Surrogate-model predictions

[surrogate HSE06] β-Si3N4, Si_N-Fe_i complex (remark: shallow levels aren't counted): -2/-3 ionization level above the VBM = 5.57 eV